Properties predicted by machine learning

ML-r2SCAN+rVV10 gives Ti9SnGe2O24 (Cmmm) a bulk modulus K of 240 GPa.
ML-r2SCAN meta-GGA predicts that ZrNb5C5 (10-1) (C2/m, No. 12) has a WF of 3.65 eV.